Estimated by a model fitted to DFT

* Y2O3 [Ia-3], Sr_i, q = +2, bixbyite: surrogate r2SCAN migration enthalpy 1.8 eV
* In0.5Ga0.5As, with In and Ga in alternate (001) planes (the real alloy is mostly random), Mg atom occupying a Ga site next to Mg in place of one In atom: ML-estimated HSE06 association energy for Mg_Ga(-1) + Mg_In(-1) + h⁺ → Mg_Ga–Mg_In(-1) -0.07 eV
* α-quartz SiO2, 1NN complex of the C_O substitutional defect with a single Zn atom replacing Si: ML-estimated HSE06 complex binding energy for total charge -2 -0.08 eV
* α-Al2O3, F-on-O substitution with one S atom in place of a host O atom as its nearest neighbour: surrogate HSE06 stabilization energy of the pair in F_O(+1) + S_O(+1) → F_O–S_O(+2) -0.09 eV
* β-Ga2O3, nearest-neighbour configuration of an interstitial Mn atom and a single Ga vacancy: estimated HSE06 neutral complex dissociation energy 7.39 eV
* wurtzite BeO, one Ni atom in an interstitial position next to Cl on the O sublattice: surrogate HSE06 (remark: shallow levels aren't counted) ε(-1/-3) − E_V 9.38 eV
* MgO [Fm-3m], titanium substituting for magnesium beside an Al_Mg substitution: ML-HSE06 (remark: shallow levels aren't counted) ε(+2/+1) referenced to the valence band edge 4.51 eV
* wurtzite GaN, single Y atom replacing Ga and a single Ga vacancy on neighbouring sites: ML-HSE06 binding energy (positive if they attract) (Fermi level at the conduction band's bottom) 0.57 eV
* 3C-SiC [F-43m], Fe_C substitutional defect paired with an extra H atom between lattice sites at nearest-neighbour distance: ML-estimated HSE06 binding energy with pair and constituents neutral 1.36 eV
* Sc2O3, Br interstitial, q = -1, bixbyite: estimated r2SCAN migration enthalpy 1.68 eV
* zinc-blende GaAs [F-43m], C substituting for As and the Mn_i defect on neighbouring sites: ML-HSE06 (remark: shallow levels aren't counted) transition level above valence band (0/-1) 1.25 eV
* cubic diamond (C), Be at an interstitial site in the first coordination shell of the O-on-C substitution: surrogate HSE06 (remark: shallow levels aren't counted) E(+2/+1) − E_VBM 0.38 eV
* 2H-WSe2 [P63/mmc], complex of carbon in place of one tungsten atom and calcium replacing a tungsten atom: surrogate HSE06 binding energy of the complex formed via C_W(0) + Ca_W(0) → C_W–Ca_W(0) 1.5 eV
* zircon (ZrSiO4), B on Si's site next to N on O's site: ML-estimated HSE06 energy released by the reaction B_Si(-1) + N_O(+4) → B_Si–N_O(+3) 4.03 eV
* CoSi2, substitutional Lu on the Si sublattice diffusing with a Si vacancy, fluorite-type: ML-estimated r2SCAN energy barrier for diffusion (excluding formation) 2.34 eV
* ZrO2 [P42/nmc], Te atom at an interstitial site [+6], tetragonal: ML-r2SCAN long-range migration barrier 3.26 eV